Approximate values from a learned model (not first-principles results).

amorphous (ZrO2)0.467(Al2O3)0.207(Bi2O3)0.127(SiO2)0.2 / ML-r2SCAN+rVV10 (remark: a learned potential made the glass) / density 5.14 g/cc
amorphous Fe65Ti18Te17 (at.%) / ML-r2SCAN (remark: a learned potential made the glass) / density 6.89 g/cc